# Surrogate-model predictions (not calculations)

MgNa2Br4 in No. 62, at 300 K by ML-r²SCAN+rVV10 => isotopically pure lattice thermal conductivity 0.72 W/(m K)
Be3Al2Te6 in R3 by ML-r²SCAN+rVV10 => mean lattice thermal conductivity with one isotope of each element at 300 K by the Boltzmann equation in r2SCAN 11.0 W/(m K)
FeAgSe2 in No. 72 by ML-DFT (r2SCAN) => mean lattice thermal conductivity with one isotope of each element at 300 K by the Boltzmann equation in r2SCAN 0.86 W/(m K)
orthorhombic calcium metatantalate by ML-DFT (r2SCAN) => mean lattice thermal conductivity with one isotope of each element at 300 K by the Boltzmann equation in r2SCAN 5.8 W/(m K)
Ta14Lu2YLa3O44 in No. 38, temperature: 300 by ML-DFT (r2SCAN) => mean lattice thermal conductivity with one isotope of each element at 300 K by the Boltzmann equation in r2SCAN 3.08 W/(m K)
cadmium telluride in No. 216, at 300 K by ML-DFT (r2SCAN) => isotopically pure lattice thermal conductivity 5.9 W/(m K)
Rb2SbO3 in No. 146, at 300 K by ML-DFT (r2SCAN) => isotopically pure lattice thermal conductivity 0.68 W/(m K)
Cu2KCs3P2 in No. 6 by ML-r²SCAN+rVV10 => mean lattice thermal conductivity with one isotope of each element at 300 K by the Boltzmann equation in r2SCAN 0.67 W/(m K)
NaLiBe2As2 in P4/nmm, at 300 K by ML-DFT (r2SCAN) => isotopically pure lattice thermal conductivity 6.1 W/(m K)
AlGaSb2 in No. 4, temperature: 300 by ML-DFT (r2SCAN) => mean lattice thermal conductivity with one isotope of each element at 300 K by the Boltzmann equation in r2SCAN 24.4 W/(m K)
barium iodate in No. 14 by ML-DFT (r2SCAN) => mean lattice thermal conductivity with one isotope of each element at 300 K by the Boltzmann equation in r2SCAN 1.04 W/(m K)
C4H8CrO5 in No. 216, at 300 K by ML-r²SCAN+U => isotopically pure lattice thermal conductivity 1.32 W/(m K)
CdCaMgAsP in Cmc21, at 300 K by ML-r²SCAN+rVV10 => isotopically pure lattice thermal conductivity 2.88 W/(m K)
InScCaSe4 in No. 5, at 300 K by ML-r²SCAN+rVV10 => isotopically pure lattice thermal conductivity 1.79 W/(m K)
TiNaKF6 in No. 62, at 300 K by ML-DFT (r2SCAN) => isotopically pure lattice thermal conductivity 0.91 W/(m K)
MnBiSe2Br in No. 12, at 300 K by ML-r²SCAN+rVV10 => isotopically pure lattice thermal conductivity 1.10 W/(m K)